Surrogate-model predictions

Formula, Space group, System, Method, Remark, Result
alpha-quartz SiO₂, -, Ba incorporated on the Si sublattice adjacent to Ga incorporated on the Si sublattice, ML-HSE06, shallow levels aren't counted, (-/2-) level relative to the valence band maximum 3.69 eV
wurtzite ZnO, P63mc, Ga on O's site next to Ti on Zn's site, ML-estimated HSE06, -, association energy (positive if bound) for Ga_O••• + Ti_Zn•• ⇌ (Ga_O–Ti_Zn)••••• -1.87 eV
4H-SiC, P63mc, Ag on Si's site next to P on Si's site, ML-estimated HSE06, -, "association energy (positive if bound) for p-type limit, E_F = E_v 0.05 eV"
ZnGaInO₄, P2/m, "Zn-on-Ga antisite defect adjacent to interstitial Mn, an ordered alloy", ML-predicted HSE06, -, association energy (positive if bound) for Zn_Ga′ + Mnᵢ••• ⇌ (Zn_Ga–Mnᵢ)•• 1.83 eV
monoclinic HfO₂, -, Nb incorporated on the Hf sublattice adjacent to W incorporated on the Hf sublattice, surrogate HSE06, shallow levels aren't counted, (+/0) level relative to the valence band maximum 3.75 eV
zinc-blende InP, -, C incorporated on the P sublattice adjacent to interstitial Cr, ML-predicted HSE06, shallow levels aren't counted, (+/0) level relative to the valence band maximum 0.83 eV
bixbyite Sc₂O₃, -, Se incorporated on the O sublattice adjacent to interstitial F, surrogate HSE06, shallow levels aren't counted, (5+/3+) level relative to the valence band maximum 0.25 eV
alpha-Ge, -, Ag on a lattice site adjacent to interstitial F, ML-predicted HSE06, -, association energy (positive if bound) for Ag_Ge′ + Fᵢ• ⇌ (Ag_Ge–Fᵢ)× 0.81 eV
monoclinic Ga₂O₃, -, As incorporated on the O sublattice adjacent to Ca incorporated on the Ga sublattice, ML-estimated HSE06, shallow levels aren't counted, acceptor ionization energy (0/-) 2.9 eV
m-ZrO₂, -, Ge incorporated on the Zr sublattice adjacent to interstitial Fe, ML-HSE06, -, association energy (positive if bound) for Ge_Zr× + Feᵢ••• ⇌ (Ge_Zr–Feᵢ)••• 0.76 eV
wurtzite AlN, P6₃mc, Li incorporated on the Al sublattice adjacent to P incorporated on the Al sublattice, ML-HSE06, shallow levels aren't counted, (+/0) level relative to the valence band maximum 0.96 eV
anatase TiO₂, I4₁/amd, B incorporated on the Ti sublattice adjacent to Mg incorporated on the Ti sublattice, ML-estimated HSE06, -, association energy (positive if bound) for E_F = E_v + E_g/2 0.07 eV
zinc-blende ZnTe, F4̄3m, "Hᵢ migration, -1 charge state", estimated r²SCAN, -, migration barrier 0.86 eV
zinc-blende GaAs, F4̄3m, Re incorporated on the Ga sublattice adjacent to Sn incorporated on the Ga sublattice, ML-estimated HSE06, shallow levels aren't counted, (+/0) level relative to the valence band maximum 1.02 eV
SnO, P4/nmm, "Te migration by the interstitial mechanism, tetragonal, charge +1", surrogate HSE06, -, migration barrier 0.66 eV
c-Si, -, interstitial Co adjacent to interstitial Li, ML-HSE06, shallow levels aren't counted, (+/0) level relative to the valence band maximum 1 eV